- CaPb2BiAuS5 (space group P6_322), migration of the lead interstitial, ion charge: 1, path: the easiest: ML-HSE06 on a learned potential's paths E_mig 0.5 eV
- NaAgSe (space group P4/nmm), migration of the sodium interstitial, ion charge: 1, path: the easiest: ML-HSE06 on a learned potential's paths E_mig 0.1 eV
- BeRh2O4 (space group Pnma), migration of the beryllium interstitial, ion charge: 2, path: the easiest: ML-HSE06 on a learned potential's paths E_mig 0.8 eV
- BiScTe3 (space group R3c), migration of the tellurium interstitial, path: the easiest: ML-HSE06 on a learned potential's paths E_mig 0.2 eV
- Y7Zn3 (space group Amm2), migration of the zinc interstitial, path: the easiest: ML-r²SCAN on a learned potential's paths E_mig 0.6 eV
- BaOs(PO4)2 (space group C2/m), Ba migration by the interstitial mechanism, charge: 2, path: the easiest: ML-r²SCAN on a learned potential's paths E_mig 1.3 eV
- Ac2SnO (space group P3121), Sn migration by the vacancy mechanism, charge: 2, path: the easiest: ML-r²SCAN on a learned potential's paths E_mig 1.4 eV
- ZnWN2 (space group P6_3mc), migration of the zinc interstitial, path: the easiest: ML-r²SCAN on a learned potential's paths E_mig 0.5 eV